Machine-learning estimates, not calculations

Pm-3m Ca3PN(100) on F-43m BP(110); estimated r2SCAN+rVV10; work of interfacial separation: 1.62 J m⁻²
Cu(100)/TiTc(110) stack; estimated r2SCAN+rVV10; work of interfacial separation: 4.11 J m⁻²
Ni(100)/Be(0001) stack; estimated r2SCAN+rVV10; work of interfacial separation: 4.76 J m⁻²
P-3m1 Ta2C(0001) on P21/c SrBiO3(011); estimated r2SCAN+rVV10 (remark: this method failed a lab check: work of separation); work of interfacial separation: 3.8 J m⁻²
Ti3Al(20-21)/Ni(111) stack; estimated r2SCAN+rVV10; work of interfacial separation: 5.03 J m⁻²
I-43d Y2C3(110) on Im-3m Cr(110); estimated r2SCAN+rVV10; work of interfacial separation: 2.95 J m⁻²
NbP(001)/NbO(100) stack; estimated r2SCAN+rVV10; work of interfacial separation: 3.88 J m⁻²
Mo(110) on AlN(11−20) (wurtzite structure); estimated r2SCAN+rVV10 (remark: this method failed its lab check); work of separation (WoS): 2.53 J m⁻²
TiRu(100)/NdCd(100) stack; estimated r2SCAN+rVV10; work of interfacial separation: 3.63 J m⁻²
Hf(0001)/HfTe3(001) stack; estimated r2SCAN+rVV10; work of interfacial separation: 2.4 J m⁻²
Pt(100)/AgCl(100) stack; estimated r2SCAN+rVV10 (remark: this method failed a lab check: work of separation); work of interfacial separation: 1.57 J m⁻²
Cu3Al(100)/Fe2B(101) stack; estimated r2SCAN+rVV10; work of interfacial separation: 3.17 J m⁻²
Cr3C(010)/ThIr5(0001) stack; estimated r2SCAN+rVV10; work of interfacial separation: 6.67 J m⁻²
Rh(100)/AlP(110) stack; estimated r2SCAN+rVV10 (remark: this method failed a lab check: work of separation); work of interfacial separation: 3.67 J m⁻²
LuIr2(100)/PrPt2(100) stack; estimated r2SCAN+rVV10; work of interfacial separation: 4.79 J m⁻²
AuSn(10-10)/Sn2S3(001) stack; estimated r2SCAN+rVV10 (remark: this method failed a lab check: work of separation); work of interfacial separation: 0.38 J m⁻²
Fm-3m Co2FeSi(111) on Pnma Pt2Ge3(100); estimated r2SCAN+rVV10; work of interfacial separation: 3.87 J m⁻²
I4/mmm Ca4Bi2O(001) on P213 RuGe(100); estimated r2SCAN+rVV10; work of interfacial separation: 1.82 J m⁻²
ZrGe2(010)/β-Co(111) stack; estimated r2SCAN+rVV10; work of interfacial separation: 3.66 J m⁻²
Cu(111)/NiBr2(0001) stack; estimated r2SCAN+rVV10 (remark: this method failed a lab check: work of separation); work of interfacial separation: 0.36 J m⁻²
Nb4N5(100)/PbBrF(001) stack; estimated r2SCAN+rVV10 (remark: this method failed a lab check: work of separation); work of interfacial separation: 0.71 J m⁻²
ZrPtGe(100)/TiGa3(001) stack; estimated r2SCAN+rVV10; work of interfacial separation: 3.16 J m⁻²
AlTi4N3(0001)/LaGaO3(100) stack; estimated r2SCAN+rVV10 (remark: this method failed a lab check: work of separation); work of interfacial separation: 3.51 J m⁻²
LaGa2(0001)/Cs2SnCl6(111) stack; estimated r2SCAN+rVV10 (remark: this method failed a lab check: work of separation); work of interfacial separation: 2.63 J m⁻²